Output of a DFT surrogate for materials that may not exist

With ML-r2SCAN meta-GGA, we obtain for crystalline SbN on amorphous HfO2 with 2 O/nm² between them (remark: a learned potential made the glass; this method failed a lab check) an EWF of 4.54 eV.
Calculations on a crystalline HfTaN$_2$ gate electrode on HfO$_2$ with ML-r2SCAN meta-GGA (remark: a learned potential made the glass; this method failed a lab check) yield an EWF of 4.23 eV.
Calculations on a PtMo gate electrode on HfSiO$_4$ with ML-r2SCAN meta-GGA (remark: a learned potential made the glass; this method failed a lab check) yield an EWF of 4.66 eV.
Calculations on a CrSi$_3$ gate electrode on HfO$_2$ with ML-r2SCAN meta-GGA (remark: a learned potential made the glass; this method failed a lab check) yield an EWF of 3.84 eV.
With ML-r2SCAN meta-GGA, we obtain for crystalline Al3RhN4 on amorphous ZrO2 with 4.5 O/nm² between them (remark: a learned potential made the glass; this method failed a lab check) an EWF of 4.46 eV.
With ML-r2SCAN meta-GGA, we obtain for a Pt$_3$Ca gate electrode on HfO$_2$ (remark: a learned potential made the glass; this method failed a lab check) an EWF of 4.04 eV.
Calculations on a crystalline Mo$_3$AlC$_4$ gate electrode on Al$_2$O$_3$ with ML-r2SCAN meta-GGA (remark: a learned potential made the glass; this method failed a lab check) yield an EWF of 3.92 eV.
With ML-r2SCAN meta-GGA, we obtain for a crystalline Hf$_3$YC$_4$ gate electrode on HfO$_2$, with 7 interfacial O atoms per nm² (remark: a learned potential made the glass; this method failed a lab check) an EWF of 3.79 eV.
With ML-r2SCAN meta-GGA, we obtain for a largely disordered CaZr gate electrode on ZrO$_2$ (remark: a learned potential made the glass; this method failed a lab check) an EWF of 3.52 eV.
With ML-r2SCAN meta-GGA, we obtain for a crystalline HfTaN$_2$ gate electrode on HfSiO$_4$ (remark: a learned potential made the glass; this method failed a lab check) an EWF of 4.67 eV.
Calculations on an Ir$_3$W gate electrode on HfO$_2$, with 7 interfacial O atoms per nm² with ML-r2SCAN meta-GGA (remark: a learned potential made the glass; this method failed a lab check) yield an EWF of 5.61 eV.
With ML-r2SCAN meta-GGA, we obtain for a crystalline HfNb gate electrode on ZrO$_2$, with 4.5 interfacial O atoms per nm² (remark: a learned potential made the glass; this method failed a lab check) an EWF of 3.57 eV.
Calculations on a largely disordered Al$_3$Be gate electrode on ZrO$_2$ with ML-r2SCAN meta-GGA (remark: a learned potential made the glass; this method failed a lab check) yield an EWF of 3.66 eV.
With ML-r2SCAN meta-GGA, we obtain for a Ta$_3$Re gate electrode on Al$_2$O$_3$ (remark: a learned potential made the glass; this method failed a lab check) an EWF of 3.89 eV.
Calculations on an Al$_3$Ca gate electrode on Al$_2$O$_3$, with 7 interfacial O atoms per nm² with ML-r2SCAN meta-GGA (remark: a learned potential made the glass; this method failed a lab check) yield an EWF of 3.33 eV.
With ML-r2SCAN meta-GGA, we obtain for a Zr$_3$Si gate electrode on ZrO$_2$ (remark: a learned potential made the glass; this method failed a lab check) an EWF of 3.69 eV.
Calculations on a crystalline PtC gate electrode on HfO$_2$, with 4.5 interfacial O atoms per nm² with ML-r2SCAN meta-GGA (remark: a learned potential made the glass; this method failed a lab check) yield an EWF of 5.01 eV.
Calculations on a W$_3$Lu gate electrode on HfO$_2$ with ML-r2SCAN meta-GGA (remark: a learned potential made the glass; this method failed a lab check) yield an EWF of 3.45 eV.
With ML-r2SCAN meta-GGA, we obtain for a PtSi$_3$ gate electrode on HfO$_2$, with 4.5 interfacial O atoms per nm² (remark: a learned potential made the glass; this method failed a lab check) an EWF of 3.89 eV.
Calculations on crystalline GaCr on amorphous SiO2 with ML-r2SCAN meta-GGA (remark: a learned potential made the glass; this method failed a lab check) yield an EWF of 4.27 eV.
Calculations on a crystalline TcNi gate electrode on Al$_2$O$_3$, with 4.5 interfacial O atoms per nm² with ML-r2SCAN meta-GGA (remark: a learned potential made the glass; this method failed a lab check) yield an EWF of 5.30 eV.
Calculations on largely disordered Zr3Au on amorphous HfO2 with ML-r2SCAN meta-GGA (remark: a learned potential made the glass; this method failed a lab check) yield an EWF of 3.57 eV.
With ML-r2SCAN meta-GGA, we obtain for Mn3Nb on amorphous SiO2 (remark: a learned potential made the glass; this method failed a lab check) an EWF of 4.07 eV.
With ML-r2SCAN meta-GGA, we obtain for a Ru$_3$Mn gate electrode on SiO$_2$ (remark: a learned potential made the glass; this method failed a lab check) an EWF of 4.38 eV.